orthorhombic silver iodate (AgIO<sub>3</sub>) (space group No. 61), antisite Ag on the I sublattice (Ag<sub>I</sub>), growth conditions giving the lowest defect formation energy / ML-r2SCAN with HSE06 band edges (remark: further charges may be stable) / formation energy with the Fermi level at midgap 2.0 eV